Estimated by a model fitted to DFT

cubic Rb2TeCl6(100) with a cubic LiCl(100) overlayer by estimated r2SCAN+rVV10 → work of separation 0.2 J/m²
orthorhombic SrGd2O4(001) with a cubic MgCu2(110) overlayer by estimated r2SCAN+rVV10 (remark: this method failed a lab check: work of separation) → work of separation 1.2 J/m²
monoclinic Sr2Ru3O10(100) with a hexagonal PtSn(10-10) overlayer by estimated r2SCAN+rVV10 → work of separation 1.6 J/m²
Pmmn Cu3Al(100) on Pnnm RuSb2(010) by estimated r2SCAN+rVV10 (remark: this method failed a lab check: work of separation) → work of separation 1.8 J/m²